formula, space group, method, result
Ta2Mn9Fe3Ir4, Ima2, ML-r2SCAN meta-GGA, Poisson ratio 0.272
InAs0.125P0.75Sb0.125/In0.0625Al0.9375As0.4375Sb0.5625 on GaAs(001), -, ML-HSE06+SOC, predicted second layer's gap 1.03 eV
AlRhV8, P4/mmm, ML-r2SCAN meta-GGA, magnetisation 0.023 T
Ga3Mn3Ni4Sr2, P6/mmm, ML-r2SCAN meta-GGA, magnetisation 0.307 T